# Values estimated by a neural network (not calculations)

crystal & symmetry & functional & resistivity times mean free path along best axis [×10⁻¹⁶ Ω m²] \\
\hline
monoclinic Fe4Co & C2/m & ML-r²SCAN & 9.3 \\
tetragonal Pd9Sb2O & P4/mmm & ML-r²SCAN & 19.7 \\
tetragonal La2YCoPt & P4/mmm & ML-r²SCAN & 14.4 \\
tetragonal YRhBiCl & P4/nmm & ML-r²SCAN & 22.7 \\